Estimated by a model fitted to DFT

We ran ML-estimated HSE06 hybrid DFT on Ca on Al's site next to Cl on O's site in rhombohedral LaAlO3 in R-3c and found that its binding energy E$_{b}$ (positive = bound) for $\mathrm{Ca_{Al}}^{-1}$ + $\mathrm{Cl_{O}}^{+1}$ ⇌ ($\mathrm{Ca_{Al}}$–$\mathrm{Cl_{O}}$)$^{0}$ is 0.5 eV.
We ran ML-predicted HSE06 hybrid DFT on the $\mathrm{Ag_{In}}$–$\mathrm{Be_{In}}$ complex in cubic In$_{2}$O$_{3}$ and found that its binding energy E$_{b}$ (positive = bound) for $\mathrm{Ag_{In}}^{0}$ + $\mathrm{Be_{In}}^{0}$ ⇌ ($\mathrm{Ag_{In}}$–$\mathrm{Be_{In}}$)$^{0}$ is 1.08 eV.
When the $\mathrm{Na_{Ge}}$–$\mathrm{Zn_{Ge}}$ complex in rutile GeO$_{2}$ in P4$_{2}$/mnm is calculated with ML-estimated HSE06 hybrid DFT, the binding energy E$_{b}$ (positive = bound) for Fermi energy at mid-gap is -0.65 eV.
We ran ML-predicted HSE06 hybrid DFT on the $\mathrm{Mg_{B}}$–$\mathrm{W_{B}}$ complex in hexagonal BN and found that its binding energy E$_{b}$ (positive = bound) for $\mathrm{Mg_{B}}^{-1}$ + $\mathrm{W_{B}}^{+1}$ ⇌ ($\mathrm{Mg_{B}}$–$\mathrm{W_{B}}$)$^{0}$ is 1.63 eV.
When the $\mathrm{C_{O}}$–$\mathrm{P_{Hf}}$ complex in ferroelectric orthorhombic HfO$_{2}$ is calculated with estimated HSE06 hybrid DFT, the binding energy E$_{b}$ (positive = bound) for $\mathrm{C_{O}}^{+4}$ + $\mathrm{P_{Hf}}^{+1}$ ⇌ ($\mathrm{C_{O}}$–$\mathrm{P_{Hf}}$)$^{+5}$ is 2.04 eV.
We ran estimated HSE06 hybrid DFT on the $\mathrm{Zn_{Al}}$–$\mathrm{Ni_{i}}$ complex in zinc-blende AlAs and found that its binding energy E$_{b}$ (positive = bound) for Fermi energy at mid-gap is 0.18 eV.
When the $\mathrm{Mg_{C}}$–$\mathrm{Ti_{C}}$ complex in diamond (C) is calculated with estimated HSE06 hybrid DFT, the binding energy E$_{b}$ (positive = bound) for $\mathrm{Mg_{C}}^{+1}$ + $\mathrm{Ti_{C}}^{+1}$ ⇌ ($\mathrm{Mg_{C}}$–$\mathrm{Ti_{C}}$)$^{+2}$ is 4.37 eV.
When the $\mathrm{Be_{La}}$–$\mathrm{Ni_{i}}$ complex in hexagonal La$_{2}$O$_{3}$ is calculated with ML-predicted HSE06 hybrid DFT, the binding energy E$_{b}$ (positive = bound) for $\mathrm{Be_{La}}^{-1}$ + $\mathrm{Ni_{i}}^{0}$ ⇌ ($\mathrm{Be_{La}}$–$\mathrm{Ni_{i}}$)$^{-1}$ is 1.12 eV.
When the $\mathrm{Al_{Zr}}$–$\mathrm{S_{O}}$ complex in baddeleyite (ZrO$_{2}$) is calculated with surrogate HSE06 hybrid DFT, the binding energy E$_{b}$ (positive = bound) for $\mathrm{Al_{Zr}}^{-1}$ + $\mathrm{S_{O}}^{+2}$ ⇌ ($\mathrm{Al_{Zr}}$–$\mathrm{S_{O}}$)$^{+1}$ is 1.95 eV.
When the $\mathrm{C_{N}}$–$\mathrm{S_{N}}$ complex in sinoite (Si$_{2}$N$_{2}$O) is calculated with ML-estimated HSE06 hybrid DFT, the binding energy E$_{b}$ (positive = bound) for Fermi energy at the conduction band edge is -0.36 eV.
When the $\mathrm{Sn_{Si}}$–$\mathrm{Mn_{i}}$ complex in diamond cubic Si in Fd-3m is calculated with ML-HSE06 hybrid DFT, the binding energy E$_{b}$ (positive = bound) for $\mathrm{Sn_{Si}}^{0}$ + $\mathrm{Mn_{i}}^{+1}$ ⇌ ($\mathrm{Sn_{Si}}$–$\mathrm{Mn_{i}}$)$^{+1}$ is 0.17 eV.
When a vacancy of Ga next to interstitial vanadium (V, which isn't a vacancy) in zinc-blende GaAs in F-43m is calculated with surrogate HSE06 hybrid DFT, the binding energy E$_{b}$ (positive = bound) for Fermi energy at the valence band edge is 1.63 eV.
When the $\mathrm{Sc_{Ce}}$–$\mathrm{Ti_{Ce}}$ complex in ceria (CeO$_{2}$) is calculated with ML-HSE06 hybrid DFT, the binding energy E$_{b}$ (positive = bound) for $\mathrm{Sc_{Ce}}^{-1}$ + $\mathrm{Ti_{Ce}}^{0}$ ⇌ ($\mathrm{Sc_{Ce}}$–$\mathrm{Ti_{Ce}}$)$^{-1}$ is 0.34 eV.
When K on Ti's site next to interstitial Cu in rutile TiO2 is calculated with surrogate HSE06 hybrid DFT, the binding energy E$_{b}$ (positive = bound) for $\mathrm{K_{Ti}}^{-3}$ + $\mathrm{Cu_{i}}^{+2}$ ⇌ ($\mathrm{K_{Ti}}$–$\mathrm{Cu_{i}}$)$^{-1}$ is 0.55 eV.
When the $\mathrm{Sr_{In}}$–$\mathrm{Fe_{i}}$ complex in InGaZnO$_{4}$ in P2/m (atomically ordered alloy) is calculated with surrogate HSE06 hybrid DFT, the binding energy E$_{b}$ (positive = bound) for $\mathrm{Sr_{In}}^{0}$ + $\mathrm{Fe_{i}}^{+3}$ ⇌ ($\mathrm{Sr_{In}}$–$\mathrm{Fe_{i}}$)$^{+3}$ is 1.4 eV.
When the $\mathrm{C_{O}}$–$\mathrm{I_{O}}$ complex in zircon-type HfSiO$_{4}$ is calculated with ML-HSE06 hybrid DFT, the binding energy E$_{b}$ (positive = bound) for Fermi energy at the conduction band edge is -1.14 eV.
We ran surrogate HSE06 hybrid DFT on the $\mathrm{B_{Mg}}$–$\mathrm{Ge_{Mg}}$ complex in B1 MgO and found that its binding energy E$_{b}$ (positive = bound) for $\mathrm{B_{Mg}}^{+1}$ + $\mathrm{Ge_{Mg}}^{+2}$ ⇌ ($\mathrm{B_{Mg}}$–$\mathrm{Ge_{Mg}}$)$^{+3}$ is 0.15 eV.
We ran estimated HSE06 hybrid DFT on Ga on Cu's site next to S on O's site in Cu2O in Pn-3m and found that its binding energy E$_{b}$ (positive = bound) for $\mathrm{Ga_{Cu}}^{+1}$ + $\mathrm{S_{O}}^{0}$ ⇌ ($\mathrm{Ga_{Cu}}$–$\mathrm{S_{O}}$)$^{+1}$ is -0.04 eV.
We ran estimated HSE06 hybrid DFT on the $\mathrm{As_{O}}$–$\mathrm{N_{O}}$ complex in α-quartz SiO$_{2}$ in P3$_{2}$21 and found that its binding energy E$_{b}$ (positive = bound) for $\mathrm{As_{O}}^{0}$ + $\mathrm{N_{O}}^{-1}$ ⇌ ($\mathrm{As_{O}}$–$\mathrm{N_{O}}$)$^{-1}$ is 0.67 eV.
We ran estimated HSE06 hybrid DFT on the $\mathrm{Ge_{Si}}$–$\mathrm{Se_{C}}$ complex in 4H-SiC and found that its binding energy E$_{b}$ (positive = bound) for $\mathrm{Ge_{Si}}^{0}$ + $\mathrm{Se_{C}}^{+2}$ ⇌ ($\mathrm{Ge_{Si}}$–$\mathrm{Se_{C}}$)$^{+2}$ is -0.07 eV.
We ran surrogate HSE06 hybrid DFT on the $\mathrm{C_{Sb}}$–$\mathrm{Ca_{Ga}}$ complex in zinc-blende GaSb and found that its binding energy E$_{b}$ (positive = bound) for neutral defects is 0.31 eV.
We ran ML-HSE06 hybrid DFT on Ge on Zn's site next to interstitial Ni in wurtzite ZnO in P63mc and found that its binding energy E$_{b}$ (positive = bound) for $\mathrm{Ge_{Zn}}^{+2}$ + $\mathrm{Ni_{i}}^{0}$ ⇌ ($\mathrm{Ge_{Zn}}$–$\mathrm{Ni_{i}}$)$^{+2}$ is 0.08 eV.
We ran estimated HSE06 hybrid DFT on the $\mathrm{Be_{Ga}}$–$\mathrm{S_{P}}$ complex in zinc-blende GaP in F-43m and found that its binding energy E$_{b}$ (positive = bound) for $\mathrm{Be_{Ga}}^{-1}$ + $\mathrm{S_{P}}^{+1}$ ⇌ ($\mathrm{Be_{Ga}}$–$\mathrm{S_{P}}$)$^{0}$ is 0.63 eV.
We ran estimated HSE06 hybrid DFT on the $\mathrm{Ga_{Te}}$–$\mathrm{P_{Te}}$ complex in sphalerite ZnTe and found that its binding energy E$_{b}$ (positive = bound) for neutral defects is 0.83 eV.
When the $\mathrm{Nb_{Al}}$–$\mathrm{Nb_{Al}}$ complex in theta-Al$_{2}$O$_{3}$ is calculated with surrogate HSE06 hybrid DFT, the binding energy E$_{b}$ (positive = bound) for $\mathrm{Nb_{Al}}^{-1}$ + $\mathrm{Nb_{Al}}^{-1}$ ⇌ ($\mathrm{Nb_{Al}}$–$\mathrm{Nb_{Al}}$)$^{-2}$ is 0.74 eV.
We ran ML-predicted HSE06 hybrid DFT on the $\mathrm{As_{O}}$–$\mathrm{Nb_{Sn}}$ complex in tetragonal rutile SnO$_{2}$ and found that its binding energy E$_{b}$ (positive = bound) for Fermi energy at the conduction band edge is 0.9 eV.
When the $\mathrm{In_{B}}$–$\mathrm{Ti_{B}}$ complex in cubic BAs in F-43m is calculated with ML-estimated HSE06 hybrid DFT, the binding energy E$_{b}$ (positive = bound) for $\mathrm{In_{B}}^{0}$ + $\mathrm{Ti_{B}}^{+1}$ ⇌ ($\mathrm{In_{B}}$–$\mathrm{Ti_{B}}$)$^{+1}$ is 0.03 eV.
When the $\mathrm{Zr_{Ga}}$–$\mathrm{Co_{i}}$ complex in beta-Ga$_{2}$O$_{3}$ is calculated with ML-estimated HSE06 hybrid DFT, the binding energy E$_{b}$ (positive = bound) for $\mathrm{Zr_{Ga}}^{+1}$ + $\mathrm{Co_{i}}^{+2}$ ⇌ ($\mathrm{Zr_{Ga}}$–$\mathrm{Co_{i}}$)$^{+3}$ is -0.91 eV.
When the $\mathrm{Li_{i}}$–$\mathrm{Na_{i}}$ complex in diamond-cubic Ge in Fd-3m is calculated with ML-predicted HSE06 hybrid DFT, the binding energy E$_{b}$ (positive = bound) for $\mathrm{Li_{i}}^{+1}$ + $\mathrm{Na_{i}}^{+1}$ ⇌ ($\mathrm{Li_{i}}$–$\mathrm{Na_{i}}$)$^{+2}$ is -0.2 eV.
We ran ML-predicted HSE06 hybrid DFT on the $\mathrm{C_{Te}}$–$\mathrm{Ge_{Cd}}$ complex in zinc-blende CdTe in F-43m and found that its binding energy E$_{b}$ (positive = bound) for $\mathrm{C_{Te}}^{-2}$ + $\mathrm{Ge_{Cd}}^{0}$ ⇌ ($\mathrm{C_{Te}}$–$\mathrm{Ge_{Cd}}$)$^{-2}$ is 0.49 eV.
When the $\mathrm{v_{As}}$–$\mathrm{v_{In}}$ complex in CuAu-I ordered InGaAs$_{2}$ (atomically ordered alloy) is calculated with ML-HSE06 hybrid DFT, the binding energy E$_{b}$ (positive = bound) for $\mathrm{v_{As}}^{+1}$ + $\mathrm{v_{In}}^{-2}$ + e⁻ ⇌ ($\mathrm{v_{As}}$–$\mathrm{v_{In}}$)$^{-2}$ is 1.45 eV.
We ran estimated HSE06 hybrid DFT on the $\mathrm{P_{Se}}$–$\mathrm{C_{i}}$ complex in 2H-WSe$_{2}$ in P6$_{3}$/mmc and found that its binding energy E$_{b}$ (positive = bound) for neutral defects is 2.04 eV.